A fitted model's guesses for known or invented materials (not calculations)

Calculations on Ca2Sc5Nb3O14 [I4/mmm] with ML-r²SCAN+D4 yield an E_form of -3.3 eV atom⁻¹.
With ML-r²SCAN+rVV10, we obtain for a-Ge24S23Se53 (remark: a learned potential made the glass) an E_form of -0.1 eV atom⁻¹.
Calculations on ScAl3N4(010) [wurtzite (11-20)] on a MgTi2O5(001) substrate, fit 3 with ML-r²SCAN+rVV10 with HSE06 band edges yield a valence band offset E_v(ScAl3N4) − E_v(MgTi2O5) of 1.7 eV.
With ML-r²SCAN+rVV10, we obtain for ε-GaSe(0001) covered by Ca3PN(110) (remark: this method failed a lab check) a separation work of 0.4 J m⁻².